{"compound": "PbGa2Al3TaO11", "space_group": "P63mc, hexagonal", "method": "ML-DFT (r2SCAN)", "mh* [m_0]": 3.5}
{"compound": "KLi2In3Cl6", "space_group": "C2/m, monoclinic", "method": "ML-r2SCAN+rVV10", "mh* [m_0]": 1.42}
{"compound": "LiCu3In4Se8", "space_group": "P1, triclinic", "method": "ML-r2SCAN+rVV10", "mh* [m_0]": 0.90}
{"compound": "NaSbO3", "space_group": "R-3, rhombohedral", "method": "ML-DFT (r2SCAN)", "mh* [m_0]": 9.7}
{"compound": "RbAuI4", "space_group": "C2/c, monoclinic", "method": "ML-r2SCAN+rVV10", "mh* [m_0]": 1.61}
{"compound": "ZrNb2O7", "space_group": "C2/c, monoclinic", "method": "ML-DFT (r2SCAN)", "mh* [m_0]": 3.7}
{"compound": "Al3GaSb4", "space_group": "I-42m", "method": "ML-r2SCAN+rVV10", "mh* [m_0]": 0.35}
{"compound": "Ba6PtO5", "space_group": "P21", "method": "ML-DFT (r2SCAN)", "mh* [m_0]": 1.75}